Machine-learning estimates, not calculations

With ML-r²SCAN+rVV10, we obtain for Fm-3m BaF2(111) grown on P-3m1 Tm2O2S(0001) an ideal work of separation (W_sep) of 0.6 J/m2.
Calculations on Pm-3n Mo3Si(111) on P63mc AlN(0001)A with ML-r²SCAN+rVV10 (remark: this method failed a lab check: work of separation) yield an ideal work of separation (W_sep) of 3.4 J/m2.
With ML-r²SCAN+rVV10, we obtain for Fd-3m ScNi2(111) grown on R-3m RbYS2(0001) (remark: this method failed a lab check: work of separation) an ideal work of separation (W_sep) of 0.3 J/m2.
With ML-r²SCAN+rVV10, we obtain for I4_1/amd Sn(101) grown on C2/m Ga2O3(100) (remark: this method failed a lab check: work of separation) an ideal work of separation (W_sep) of 0.4 J/m2.
With ML-r²SCAN+rVV10, we obtain for C2/m ZnV2O6(201) grown on Fm-3m SrO(100) an ideal work of separation (W_sep) of 1.2 J/m2.
Calculations on R-3 CaPdF6(01-12) grown on P-3m1 Ba3MgNb2O9(0001) with ML-r²SCAN+rVV10 yield an ideal work of separation (W_sep) of 0.9 J/m2.
With ML-r²SCAN+rVV10, we obtain for I4/m Ti5Se4(110) grown on R-3 ZnGeO3(0001) (remark: this method failed a lab check: work of separation) an ideal work of separation (W_sep) of 0.8 J/m2.
With ML-r²SCAN+rVV10, we obtain for Im-3m Li(100) grown on Pnma NdScO3(101) (remark: this method failed a lab check: work of separation) an ideal work of separation (W_sep) of 1.4 J/m2.